Predictions of a model fitted to DFT for real and hypothetical materials.

According to ML-r2SCAN+rVV10, an osmium(0001)/Ti-terminated titanium silicon carbide (0001) (312 MAX type) stack (remark: this method failed a lab check) has an ideal work of separation (W_sep) of 5.93 J/m².
According to ML-r2SCAN+rVV10, Ba4Sr3Eu2Bi3F7 (Fmm2, no. 42) has a predicted bandgap energy of 0.25 eV.
At the ML-r2SCAN+U and HSE06 level, ZnTi4(VO4)6 (P-1, no. 2) shows a static dielectric constant of 29.3.
According to ML-r2SCAN meta-GGA, Rh2CrTe (Fm-3m, no. 225) has a shear elastic modulus of 34.3 GPa.